Estimated by a model fitted to DFT

crystal & functional & remark & work of separation per unit area [J/m2] \\
\hline
TaN (112̄0) [P6̄2m] on a cubic InAs (110) substrate & ML-estimated r²SCAN+rVV10 & this method failed a lab check: work of separation & 0.73 \\